Machine-learning estimates, not calculations

A nearest-neighbor pair of a Hf interstitial and an In atom occupying a Hf site in monoclinic HfO2 was studied in ML-estimated HSE06 (remark: shallow levels aren't counted), where its transition level above valence band (-1/-2) equals 5.41 eV.